Surrogate-model predictions

YNi2 (111) [Fd-3m]/Y5Si3 (0001) [P6_3/mcm] by surrogate r2SCAN+rVV10 -> work of separation W_sep 3.21 J m⁻²